amorphous As81Ti19 oxide | an ML model of a learned potential | specific mass 3.65 g/cc
SiYTiOxNy glass (Si:Y:Ti = 77:13:10, O:N = 92:8) | an ML model of a learned potential | specific mass 2.72 g/cc
amorphous Sb83Mg17 oxynitride with 36% N | an ML model of a learned potential | specific mass 4.98 g/cc
GeTaAlOxNy glass (Ge:Ta:Al = 46:37:17, O:N = 62:38) | an ML model of a learned potential | specific mass 5.52 g/cc
Ga₀.₄₉As₀.₄₄Se₀.₀₇ glass | an ML model of a learned potential | specific mass 4.79 g/cc
Al₀.₅₃Si₀.₄₁La₀.₀₆O₁.₇₀₅ glass | an ML model of a learned potential | specific mass 2.82 g/cc
amorphous Si66Mg27Y7 oxide | an ML model of a learned potential | specific mass 2.61 g/cc
amorphous As27Sb15Si11S43Te4 | an ML model of a learned potential | specific mass 3.43 g/cc
Ge₀.₄₁Te₀.₅₉ glass | an ML model of a learned potential | specific mass 5.44 g/cc
Ge₀.₀₇As₀.₁₁Te₀.₈₂ glass | an ML model of a learned potential | specific mass 5.59 g/cc
amorphous S93Y7 oxynitride with 35% N | an ML model of a learned potential | specific mass 3.23 g/cc
As₀.₁₆Se₀.₆₄S₀.₂ glass | an ML model of a learned potential | specific mass 3.73 g/cc
As₀.₀₈Sb₀.₃₂Se₀.₆ glass | an ML model of a learned potential | specific mass 5.02 g/cc
amorphous Ge22Sb24Si8Te46 | an ML model of a learned potential | specific mass 5.39 g/cc
Si₀.₀₉As₀.₂₁Te₀.₆₃Se₀.₀₇ glass | an ML model of a learned potential | specific mass 5.08 g/cc
As₀.₁₃Sb₀.₁₇Te₀.₄Se₀.₃ glass | an ML model of a learned potential | specific mass 5.35 g/cc
amorphous As58La42 oxynitride with 30% N | an ML model of a learned potential | specific mass 5.21 g/cc
amorphous As47La35Mg18 oxide | an ML model of a learned potential | specific mass 4.78 g/cc
SiSrYOxNy glass (Si:Sr:Y = 72:17:11, O:N = 64:36) | an ML model of a learned potential | specific mass 3.31 g/cc
SiTiOxNy glass (Si:Ti = 57:43, O:N = 79:21) | an ML model of a learned potential | specific mass 3.08 g/cc
Ge₀.₄₁Se₀.₂₃S₀.₃₆ glass | an ML model of a learned potential | specific mass 3.68 g/cc
Al₀.₅₇Ga₀.₂₃Y₀.₂O₁.₅ glass | an ML model of a learned potential | specific mass 3.77 g/cc
amorphous As81La9Y10 oxide | an ML model of a learned potential | specific mass 3.98 g/cc
LaSiTaOxNy glass (La:Si:Ta = 46:46:8, O:N = 65:35) | an ML model of a learned potential | specific mass 5.18 g/cc